Estimated by a model fitted to DFT

hexagonal La(0001)/Ra(110) junction; surrogate r2SCAN+rVV10; W_sep 1 J m-2
Pmmn Ag3Sn(001) on Pnma Mg2SiO4(100); surrogate r2SCAN+rVV10 (remark: this method failed a lab check: work of separation); W_sep 0.9 J m-2
Pm-3m TbHg(110) on P6/mmm BaAg5(11-21); surrogate r2SCAN+rVV10; W_sep 1.8 J m-2
MoSi2(001)/ThRh3(111) junction; surrogate r2SCAN+rVV10; W_sep 4.1 J m-2